compound  symmetry  system  theory  ionization energy [eV]
AgZnInS₃  Cm  (010) facet  ML-r2SCAN meta-GGA  6.0
lanthanum bromide  P6₃/m  (101̄0) facet  ML-r2SCAN+rVV10  7.5
boron oxide  Pc  (111) facet  ML-r2SCAN meta-GGA  8.5
Ag₂InGaS₄  I4̄2m  (001) facet  ML-r2SCAN meta-GGA  5.3
Ag₂CaMnO₄  P2/m  (012) facet  ML-r2SCAN+U  5.0
ZnBi₂S₄  Fd3̄m  (111) facet  ML-DFT (PBEsol)  4.7
SSiSe₃  P3̄1m  (0001) facet  ML-r2SCAN+rVV10  5.7
C₁₂H₁₉NO₇  P2₁  (011) facet  ML-r2SCAN meta-GGA  5.9
Cd₄AsSb₃  P2₁  (001) facet  ML-r2SCAN+rVV10  4.6
Li₃GdCl₆  P2₁/c  (001) facet  ML-r2SCAN+rVV10  7.9
C₄H₈Br₄O₂Sn  Pbcn  (121) facet  ML-r2SCAN+rVV10  6.6
NaAl₆O₂N₅  Pm  (011) facet  ML-r2SCAN+rVV10  4.8